Within ML-DFT (r2SCAN), Cu$_4$Rh$_3$Si$_6$ (I4/mmm, #139) is found to have an energy of formation of -0.34 eV/atom.
Within ML-r²SCAN+rVV10, Ca4Al2Sb2Se3 (P-3m1) (at 300 K) is found to have an isotopically pure lattice thermal conductivity of 5.2 W/(m K).
Within ML-r²SCAN and r²SCAN+rVV10, Mo$_2$S$_6$W (P$\bar{6}$m2, #187) is found to have a static permittivity of 10.7.
Within ML-r²SCAN+rVV10 with HSE06 band edges, the TiS$_2$–1L WSSe (S side down) interface (remark: this method failed a lab check) is found to have an electron barrier of 1.69 eV.
Within ML-DFT (r2SCAN), amorphous SiO2/HfO2 with an oxide layer of 75% Th and 25% Zr (remark: a learned potential made the glass; this method failed a lab check; the HfO2 is largely crystalline) is found to have a threshold shift of -0.334 V.
C$_3$Co$_3$Hf$_{12}$N$_4$Y (Cmcm, #63) was studied in ML-DFT (PBEsol), where its phonon-limited resistivity at 300 K equals 73 μΩ cm.
GdLuS$_4$ (Cmmm, #65) (temp. 300 K) was studied in ML-DFT (r2SCAN), where its isotopically pure lattice thermal conductivity equals 5.6 W/(m K).
Within ML-DFT (r2SCAN), a GeN$_2$Sr(010) slab (Pca2$_1$, #29) is found to have an ionization energy of 2.76 eV.
AsRb$_3$Se$_4$ (Pnma, #62) was studied in ML-r²SCAN+rVV10, where its hole mass equals 3.3 m_e.
The (10-11) surface of ZrWIr6 (P-6m2) was studied in ML-DFT (r2SCAN), where its work function equals 4.63 eV.
Within ML-r²SCAN with HSE06's shift, amorphous Ta–La–Zr–O–N (16.7 at.% Ta, 13.3 at.% La, 8 at.% Zr, 31 at.% O and 31 at.% N) (remark: a learned potential made the glass; this method failed a lab check) is found to have an estimated Tauc gap of 3.21 eV.
Within ML-r²SCAN+rVV10, Y2Ti4Mn8CuGe15 (R3m) is found to have an energy of formation of -0.38 eV/atom.